Estimates, from a fitted model

Columns: ML-estimated volume per atom [Å³]; ML-estimated polycrystalline bulk modulus [GPa]
KSn₂Ta₃S₁₂ 24, 29.8
ErF6NaRb2 17.1, 38.8
LaHSO5 12.0, 75
Li5CsCoP4O14 12.4, 51
CsH4AsN2O2 13.3, 18.6
Yb₄Sb₁₀Pd₁₀Rh₇ 18.2, 127
GaAgTeS 25, 52
LaZnPd 22, 73
K2ZnGe3Se8 28, 20.7
TlInAg₂S₃ 23, 34.7
LiMnGe2O6 10.9, 102
CeSbTe₄ 32, 39.9
SnTe₀.₉₉Cl₀.₀₁ 32, 37.9
Mg2B2PbO6 11.3, 89
monoclinic SnHC₂N₃ (C2/m) 14.6, 15.4
SrCa₂Ge₃Fe₃O₁₂ 12.9, 109
BiH₆Pt₅NCl₄ 15.7, 45.2
K₈H₁₀TeP₇.₅₂As₀.₄₈O₃₂ 13.2, 28.6
PdH₅C₂O₄Br 11.8, 14.2
Mg0.8Ba0.2O 12.0, 120
As₈Ag₂Co₇I₆ 22, 42.3
Li₂O₄Si₀.₄Ge₀.₆Sr 11.6, 89
DySiMo₂ 17.9, 150
GdAgSBr 25, 45.3